ML estimates for known or invented materials (not simulated directly).

Formula  Method  Remark  Material density [g/cm^3]
amorphous Zr oxynitride with 12% N  ML-r²SCAN+rVV10  a learned potential made the glass  5.5
amorphous Mg8Te57S35  ML-r²SCAN+rVV10  a learned potential made the glass  4.7
Sn0.69Pb0.16Zn0.15O1.69 glass  ML-r²SCAN+rVV10  a learned potential made the glass  6.7
silicon strontium oxynitride glass (Sr/(Si+Sr) = 0.26, N/(N+O) = 0.66)  ML-r²SCAN+rVV10  a learned potential made the glass  3.4
Al0.42Si0.31K0.19Sr0.08O1.43 glass  ML-r²SCAN+rVV10  a learned potential made the glass  2.6
W0.55Te0.32Ga0.13O2.49 glass  ML-r²SCAN+rVV10  a learned potential made the glass  5.6
aluminum boron oxynitride glass (B/(Al+B) = 0.46, N/(N+O) = 0.39)  ML-r²SCAN+rVV10  a learned potential made the glass  2.7
Sb0.49Se0.4As0.11 glass  ML-r²SCAN+rVV10  a learned potential made the glass  5.5